Approximate values from a learned model for materials that may not exist (not simulated directly)

rhombohedral La₂ZnAl₃ (R3̄m, rhombohedral) by ML-DFT (r2SCAN) -> reflectivity (450 nm) 63.1 %
tetragonal BaSr₂₈Mg₈O₃₇ (P4/nbm, tetragonal) by ML-DFT (r2SCAN) -> band-gap shift per unit pressure 22 meV/GPa